Formula & Symmetry & Theory & Result \\
\hline
Hf(CN2)2 & C2/c & ML-r²SCAN & electronic permittivity 4.38 \\
La4Sc3Ga4NO15 & P-1 & ML-r²SCAN & electronic permittivity 4.58 \\
ZnSr4(CN2)5 & C2 & ML-r²SCANh & electronic permittivity 3.32 \\
Sc4Zr3O12 & P21 & ML-HSE & electronic permittivity 4.30 \\
rhombohedral Tb2MnC4N8 & R-3c & ML-r²SCAN & electronic permittivity by r2SCAN 3.81 \\
tetragonal Nb2Ga2ReWS10 & P4_2/mnm & ML-r²SCAN & electronic permittivity by r2SCAN 10.3 \\
hexagonal MoPo2 & P6_3/mmc & ML-r²SCAN & electronic permittivity by r2SCAN 18.4 \\
hexagonal Ba2GeO3(CN2) & P-62m & ML-PBE0 & electronic permittivity 3.07 \\
orthorhombic Tb2PdO4 & Cmce & ML-r²SCAN & electronic permittivity by r2SCAN 5.96 \\
orthorhombic Sr2Mn2VSi2O10 & Pmm2 & ML-r²SCAN+U and HSE06 & electronic permittivity 3.33 \\
monoclinic Y2MoO6 & - & ML-r²SCAN & electronic permittivity 4.44 \\
rhombohedral MgCdTeS & R3m & ML-HSE & electronic permittivity 5.42 \\
Y2Ge3S3Br3 & P-31m & ML-HSE & electronic permittivity 5.87 \\
trigonal BiSiTaO6 & P312 & ML-r²SCAN & electronic permittivity by r2SCAN 4.87 \\
tetragonal CaMg30FeO32 & P4/mmm & ML-HSE & electronic permittivity 3.07 \\
cubic MnAl2O4 & Fd-3m & ML-HSE & electronic permittivity 3.20 \\